Machine-learning estimates for real and hypothetical materials (not simulated directly).

| Formula | Space group | Method | Result |
|---|---|---|---|
| Cd₄OS₃ | P4̄3m, no. 215 | ML-HSE06 hybrid DFT | ion-clamped dielectric constant 5.2 |
| Ca₄SiRuO₈ | P6̄, no. 174 | ML-r²SCAN, quasi-harmonic to first order | direction-averaged linear expansion coefficient α_L(300 K) computed with the r2SCAN functional 10 10⁻⁶/K |